Estimates for ideal, clean interfaces

| formula | theory | remark | work of interfacial separation [J/m²] |
|---|---|---|---|
| W2C (111) on a Nb3B2 (100) substrate | surrogate r2SCAN+rVV10 | - | 5.15 |
| Cmcm ScSi(111) on Pm-3m VIr3(100) | surrogate r2SCAN+rVV10 | - | 4.9 |
| CoGa (110) on a Bi2SiO5 (100) substrate | surrogate r2SCAN+rVV10 | this method failed a lab check: work of separation | 1.23 |
| Mn2Au (001) on a TaSi2 (10-11) substrate | surrogate r2SCAN+rVV10 | - | 3.6 |
| Bi (01-12) on a HgPo (110) substrate | surrogate r2SCAN+rVV10 | - | 0.78 |
| CuSe2 (010) on a Ni3Sn4 (100) substrate | surrogate r2SCAN+rVV10 | - | 1.75 |
| IrSi (101) on a LuPd (100) substrate | surrogate r2SCAN+rVV10 | - | 3.99 |
| R-3m Pt2Te3(0001) on P63/mmc MoSe2(0001) | surrogate r2SCAN+rVV10 | this method failed a lab check: work of separation | 0.3 |